Surrogate-model predictions

{"formula": "ZrPtGe(001) deposited on Y2Si2O7(110)", "xc": "surrogate r2SCAN+rVV10", "remark": "this method failed a lab check: work of separation", "work of separation [J m-2]": 1.23}
{"formula": "Tl(0001) on C(111) (diamond structure)", "xc": "surrogate r2SCAN+rVV10", "remark": "this method failed its lab check", "work of separation [J m-2]": 0.66}
{"formula": "Ir2Si(001) deposited on TaRu(111)", "xc": "surrogate r2SCAN+rVV10", "work of separation [J m-2]": 5.56}
{"formula": "CaPtO3(110) deposited on PbS(110)", "xc": "surrogate r2SCAN+rVV10", "work of separation [J m-2]": 1.18}
{"formula": "Ni(111) deposited on CuSbS2(100)", "xc": "surrogate r2SCAN+rVV10", "remark": "this method failed a lab check: work of separation", "work of separation [J m-2]": 2.24}
{"formula": "HfMo2(110) deposited on ZrTe(10-10)", "xc": "surrogate r2SCAN+rVV10", "work of separation [J m-2]": 2.1}
{"formula": "Mo2GaC(0001) deposited on SnNb2O6(100)", "xc": "surrogate r2SCAN+rVV10", "remark": "this method failed a lab check: work of separation", "work of separation [J m-2]": 1.45}
{"formula": "cubic CdSe(100) deposited on SiS2(010)", "xc": "surrogate r2SCAN+rVV10", "work of separation [J m-2]": 0.18}
{"formula": "Fm-3m LaBi(100) on P21/c MoO2(10-1)", "xc": "surrogate r2SCAN+rVV10", "work of separation [J m-2]": 1.35}
{"formula": "Cmcm ScSi(111) on C2/m AlNbO4(001)", "xc": "surrogate r2SCAN+rVV10", "remark": "this method failed a lab check: work of separation", "work of separation [J m-2]": 0.79}
{"formula": "Cmcm ZrSi2(010) on P6/mmm TaB2(0001)", "xc": "surrogate r2SCAN+rVV10", "work of separation [J m-2]": 5.18}
{"formula": "Fm-3m TbAs(100) on Pm-3m Na3OCl(100)", "xc": "surrogate r2SCAN+rVV10", "remark": "this method failed a lab check: work of separation", "work of separation [J m-2]": 1.15}
{"formula": "TaSb2(10-1) deposited on Ta2C(01-11)", "xc": "surrogate r2SCAN+rVV10", "work of separation [J m-2]": 1.87}
{"formula": "Hf3Ge2(111) deposited on FeNi(001)", "xc": "surrogate r2SCAN+rVV10", "work of separation [J m-2]": 3.62}
{"formula": "Fm-3m ZrB12(111) on P-3m1 Ti2O(0001)", "xc": "surrogate r2SCAN+rVV10", "work of separation [J m-2]": 8.64}
{"formula": "Li(110)/Nb2C(0001) (anti-CdI2 structure)", "xc": "surrogate r2SCAN+rVV10", "remark": "this method has passed no lab check, and failed one on pairs that react", "work of separation [J m-2]": 2.29}
{"formula": "Sm(0001) deposited on ScPt3(111)", "xc": "surrogate r2SCAN+rVV10", "work of separation [J m-2]": 3.63}
{"formula": "Ni2Si(100) deposited on IrSi(011)", "xc": "surrogate r2SCAN+rVV10", "work of separation [J m-2]": 3.39}
{"formula": "δ-NbN(100) deposited on K2Se3(110)", "xc": "surrogate r2SCAN+rVV10", "remark": "this method failed a lab check: work of separation", "work of separation [J m-2]": 0.67}
{"formula": "LiTl(100) deposited on ScAlN2(110) [wurtzite (10-10)]", "xc": "surrogate r2SCAN+rVV10", "remark": "this method failed a lab check: work of separation", "work of separation [J m-2]": 1.45}
{"formula": "Pt(100) deposited on Sc3InN(100)", "xc": "surrogate r2SCAN+rVV10", "work of separation [J m-2]": 5.04}
{"formula": "PdSi(011) deposited on Cr3C(010)", "xc": "surrogate r2SCAN+rVV10", "work of separation [J m-2]": 4.49}
{"formula": "Cmcm CaAg(001) on P42/mnm IrO2(100)", "xc": "surrogate r2SCAN+rVV10", "work of separation [J m-2]": 3.07}
{"formula": "Ir(001)/Hf-terminated SrHfO3(101) (orthorhombic perovskite structure)", "xc": "surrogate r2SCAN+rVV10", "remark": "this method failed a lab check: a work of adhesion's change between two substrates", "work of separation [J m-2]": 1.93}
{"formula": "Pt(111) deposited on Ti3O(0001)", "xc": "surrogate r2SCAN+rVV10", "work of separation [J m-2]": 6.57}
{"formula": "HfIr3(111) deposited on KBr(100)", "xc": "surrogate r2SCAN+rVV10", "remark": "this method failed a lab check: work of separation", "work of separation [J m-2]": 0.63}
{"formula": "Fm-3m Ca(100) on Cmcm Sr2Ta2O7(010)", "xc": "surrogate r2SCAN+rVV10", "remark": "this method failed a lab check: work of separation", "work of separation [J m-2]": 1.35}
{"formula": "P6222 NbSi2(0001) on Cmcm HfTe5(010)", "xc": "surrogate r2SCAN+rVV10", "work of separation [J m-2]": 0.96}
{"formula": "Im-3m Fe(100) on Pm-3m YZn(100)", "xc": "surrogate r2SCAN+rVV10", "work of separation [J m-2]": 3.22}
{"formula": "NiSi2(111) deposited on AlTi4N3(0001)", "xc": "surrogate r2SCAN+rVV10", "work of separation [J m-2]": 4.11}
{"formula": "YB2(10-11) deposited on LiI(110)", "xc": "surrogate r2SCAN+rVV10", "remark": "this method failed a lab check: work of separation", "work of separation [J m-2]": 0.76}
{"formula": "Im-3m Mo(110) on P63/mmc Zr2N2S(0001)", "xc": "surrogate r2SCAN+rVV10", "remark": "this method failed a lab check: work of separation", "work of separation [J m-2]": 3.12}